Neural-network predictions (not simulated directly):

ML-r2SCAN gives V3InO in Pm-3m an absorptive part of the interband relative permittivity at 1 eV of 26.0.